Machine-learning estimates for materials that may not exist:

P-3m1 SnSe2(0001) on F-43m CdS(110) / ML-r2SCAN+rVV10 with HSE06 band edges / hole barrier from SnSe<sub>2</sub> into CdS: 0.02 eV